{"compound": "Co4 Ge5 Re1 (1 2 0)", "space_group": "P4/m", "method": "ML-r²SCAN", "work function [eV]": 4.7}
{"compound": "melt-quenched amorphous Ni₀.₄₁Fe₀.₃₉W₀.₀₉B₀.₁₁", "method": "ML-r²SCAN", "remark": "a learned potential made the glass; the modulus is about 15% above a fully relaxed glass's", "Young's modulus [GPa]": 149}